Surrogate-model predictions (not calculations)

Formula & Theory & Remark & Static relative permittivity \\
\hline
amorphous P0.45Si0.38Al0.17O2.14 & ML-r2SCAN meta-GGA & a learned potential made the glass & 4.3 \\
amorphous Ge-Ti (50 at.% Ti, balance Ge) & ML-r2SCAN meta-GGA & a learned potential made the glass & 18 \\
amorphous H0.56Ga0.23O0.12Si0.09 (2.254 g/cm3) & ML-r2SCAN meta-GGA & a learned potential made the glass & 10 \\
amorphous B0.63Ti0.37O1.69 & ML-r2SCAN meta-GGA & a learned potential made the glass & 9 \\
amorphous Si0.66B0.19P0.11Ge0.04O1.96 & ML-r2SCAN meta-GGA & a learned potential made the glass & 3.9 \\
amorphous silicon lanthanum boron oxynitride (Si0.68La0.17B0.15O0.566N0.849) & ML-r2SCAN meta-GGA & a learned potential made the glass & 10 \\
amorphous Si91Y9 oxynitride with 77% N & ML-r2SCAN meta-GGA & a learned potential made the glass & 9 \\
amorphous Si0.76Mg0.22Al0.02O1.77 & ML-r2SCAN meta-GGA & a learned potential made the glass & 5.0 \\